# Values estimated by a neural network for real and hypothetical materials (not simulated directly)

A single palladium impurity atom in W (tungsten) was studied in ML-r2SCAN, where its ΔH_sol (elemental solute reference) equals 1.48 eV.
paracostibite (cobalt antimony sulfide) was studied in ML-vdW-DF-cx, where its formation energy equals -0.46 eV atom⁻¹.
The point defect Si_Ga in Ga1 In1 O3 (space group P63/mmc, #194) was studied in ML-r2SCAN with HSE06 band edges (remark: further charges may be stable), where its donor level (0/+) above Ev equals 3.25 eV.
Ag on Zn's site in AgZn2GaTe4 (space group P31) was studied in ML-r2SCAN with HSE06 band edges (remark: further charges may be stable), where its acceptor level (-/0) above Ev equals 0.07 eV.